Properties predicted by machine learning for real and hypothetical materials (not calculations):

## orthorhombic CaIn4Ni (No. 63)
ML-r²SCAN results
reflectance (650 nm): 66.3 %

## Sc8ZnSi7Bi8Pt8 (I4/mmm)
ML-r²SCAN results
reflectance (650 nm): 51.5 %

## hexagonal Ca3Co24Pd7PtSc21Zr16 (No. 189)
ML-r²SCAN results
reflectance (650 nm): 54.5 %

## orthorhombic CaIr2RuSc3Y2 (No. 38)
ML-r²SCAN results
reflectance (650 nm): 52.2 %